compound	symmetry	system	theory	ionisation energy [eV]
Rb2NaBP2	C2/m	(40-1) surface, from the bulk band edges	ML-r2SCAN+rVV10	3.17